Estimated by a model fitted to DFT

Formula  Symmetry  System  Functional  Remark  Result
silicon  -  Au_Si-Cl_i complex  surrogate HSE06  shallow levels aren't counted  +2/+1 ionization level above the VBM 0.01 eV
tetragonal ZrO2  -  interstitial Ga [+3]  surrogate r2SCAN  -  migration energy 1.91 eV
4H-SiC  P63mc  Al_Si-Sn_C complex  ML-HSE06  -  complex binding energy with E_F at the valence band's top 1.4 eV
β-Ga2O3  -  Mo_Ga-Ga_i pair  ML-HSE06  -  binding energy of the complex formed via Mo_Ga(+2) + Ga_i(+3) → Mo_Ga–Ga_i(+5) -1.68 eV
molybdenite (MoS2)  P63/mmc  O_S substitution paired with substitutional Zr on the Mo sublattice  ML-predicted HSE06  -  neutral complex dissociation energy 0.38 eV
zinc-blende ZnS  -  Nb-on-Zn substitution and an extra Co atom between lattice sites on neighbouring sites  estimated HSE06  -  complex binding energy for total charge +1 0.42 eV
sapphire (Al2O3)  -  Ag on the Al site next to Ca at an Al site  estimated HSE06  -  binding energy (positive if they attract) (Ag_Al(0) + Ca_Al(0) → Ag_Al–Ca_Al(0)) 0.87 eV
rhombohedral perovskite LaAlO3  -  complex of P in place of one O atom and Sr in place of one La atom  ML-estimated HSE06  -  complex binding energy, P_O(+7) + Sr_La(-1) → P_O–Sr_La(+6) 1.24 eV
wurtzite GaN  -  Ag-on-Ga substitution as a nearest neighbour of Mn at a site normally held by Ga  ML-HSE06  -  binding energy (positive if they attract) (Ag_Ga(-2) + Mn_Ga(-1) → Ag_Ga–Mn_Ga(-3)) -0.87 eV
zinc-blende ZnTe  -  carbon atom occupying a tellurium site paired with a K_Zn substitution  ML-estimated HSE06  shallow levels aren't counted  transition level above valence band (+1/0) 0.11 eV
wurtzite AlN  -  Mg at a site normally held by Al as a nearest neighbour of a single Na interstitial  surrogate HSE06  -  pair binding energy at total charge +1 0.3 eV
orthorhombic Si2N2O  -  nearest-neighbour configuration of Ga occupying one Si site and the As-on-O substitution  ML-predicted HSE06  -  binding energy for all-neutral constituents 1.66 eV
anatase TiO2  I41/amd  nearest-neighbor pair of interstitial Be and a B atom occupying a Ti site  estimated HSE06  -  pair binding energy for a Fermi level at the conduction band's bottom 1.01 eV
cubic BN  -  nearest-neighbour configuration of a vacancy left by a missing N atom and W at a site normally held by B  ML-HSE06  -  binding energy of the neutral pair 5.79 eV
hexagonal La2O3  -  interstitial C, q = 0  ML-estimated r2SCAN  -  energy barrier for diffusion (excluding formation) 1.63 eV
diamond  -  one Mg atom in place of a host C atom next to an extra N atom between lattice sites  estimated HSE06  -  binding energy (positive if they attract) (Fermi level at the conduction band's bottom) -0.61 eV